Surrogate-model predictions

crystal	theory	remark	work of separation [J/m²]
cubic ZrRh3(110) on a hexagonal CuScO2(10-10) substrate	ML-r2SCAN+rVV10	this method failed a lab check: work of separation	1.6
tetragonal Nb5Ge3(101) on a monoclinic MoO2(10-1) substrate	ML-r2SCAN+rVV10	-	3
monoclinic NbAs2(20-1) on a cubic LiZnN(100) substrate	ML-r2SCAN+rVV10	this method failed a lab check: work of separation	1.3
Ba(110) on Hf-ended SrHfO3(101) (orthorhombic perovskite structure)	ML-r2SCAN+rVV10	this method failed a lab check: a work of adhesion's change between two substrates	1.4
orthorhombic YGe(010) on a cubic Cr(110) substrate	ML-r2SCAN+rVV10	-	3.1
orthorhombic V2B3(111) on an orthorhombic BaBr2(001) substrate	ML-r2SCAN+rVV10	this method failed a lab check: work of separation	0.7
P63/mmc PtSn(10-10) on Pm-3m YMg(100)	ML-r2SCAN+rVV10	-	2.7
Pbam Ru5Si3(110) on Cmc21 BaMgF4(010)	ML-r2SCAN+rVV10	this method failed a lab check: work of separation	0.8
hexagonal Re(0001) on a hexagonal Ti3AlC2(0001) substrate	ML-r2SCAN+rVV10	-	5.2
cubic NbIr3(100) on a cubic AlSb(100) substrate	ML-r2SCAN+rVV10	this method failed a lab check: work of separation	3.9
cubic AlSb(110) on a cubic GaN(110) substrate	ML-r2SCAN+rVV10	-	1.6
Im-3m Mo(110) on P-4m2 Ga2AsP(100) [zincblende (110)]	ML-r2SCAN+rVV10	this method failed a lab check: work of separation	2.9
cubic Pd13Te3(100) on a cubic ErSb(100) substrate	ML-r2SCAN+rVV10	-	2.4
Pnma Ir2Si(001) on Cmc21 MoP2(010)	ML-r2SCAN+rVV10	-	2.6
cubic LuS(100) on a tetragonal Nb3Si(100) substrate	ML-r2SCAN+rVV10	-	2.5
cubic ThO2(111) on a cubic RuSi(100) substrate	ML-r2SCAN+rVV10	-	1.4